formula, functional, remark, static relative permittivity
"a-Zr–Y–Hf–O (12.4 at.% Zr, 12.8 at.% Y, 10.3 at.% Hf and 64.5 at.% O)", ML-r²SCAN, a learned potential made the glass, 21.0
"a-Al–Si–B–O–N (28.8 at.% Al, 8.3 at.% Si, 6.5 at.% B, 29.9 at.% O and 26.5 at.% N)", ML-r²SCAN, a learned potential made the glass, 8.4
amorphous Mg75Hf25 oxynitride with 42% N, ML-r²SCAN, a learned potential made the glass, 14.4
amorphous Si82Ge18 oxide, ML-r²SCAN, a learned potential made the glass, 4.07